Surrogate-model predictions.

We ran ML-r2SCAN on melt-quenched amorphous InZnSnHfOx (In:Zn:Sn:Hf = 40:32:23:5) (remark: a learned potential made the glass) and found that its static dielectric constant is 16.
We ran ML-r2SCAN on amorphous Y60Si40 oxynitride with 8% N (remark: a learned potential made the glass) and found that its static dielectric constant is 13.
We ran ML-r2SCAN on amorphous P47Ni25Si20Zn8 oxide (remark: a learned potential made the glass) and found that its static dielectric constant is 5.8.
We ran ML-r2SCAN on melt-quenched amorphous In–Ge–Se (21 at.% In, 44 at.% Ge and 35 at.% Se) (remark: a learned potential made the glass) and found that its static dielectric constant is 26.
When melt-quenched amorphous Ge–Sb–Se–S (17 at.% Ge, 14 at.% Sb, 57 at.% Se and 12 at.% S) is calculated with ML-r2SCAN (remark: a learned potential made the glass), the static dielectric constant is 12.
When amorphous H45Ni22B18Y15 at 1.727 g/cm³ is calculated with ML-r2SCAN (remark: a learned potential made the glass), the static dielectric constant is 13.
When melt-quenched amorphous Si-Ca-O-N (cation ratio Si:Ca = 56:44, N/(N+O) = 0.4) is calculated with ML-r2SCAN (remark: a learned potential made the glass), the static dielectric constant is 11.
We ran ML-r2SCAN on amorphous Au72Y22Hf6 oxide (remark: a learned potential made the glass) and found that its static dielectric constant is 16.
When melt-quenched amorphous Ge–Te–Se (55 at.% Ge, 13 at.% Te and 32 at.% Se) is calculated with ML-r2SCAN (remark: a learned potential made the glass), the static dielectric constant is 25.
We ran ML-r2SCAN on amorphous Zn88Mg12 oxide (remark: a learned potential made the glass) and found that its static dielectric constant is 12.
We ran ML-r2SCAN on amorphous Hf86Ge11Nb3 oxide (remark: a learned potential made the glass) and found that its static dielectric constant is 18.
When amorphous Si37P35Sn17In11 oxide is calculated with ML-r2SCAN (remark: a learned potential made the glass), the static dielectric constant is 6.2.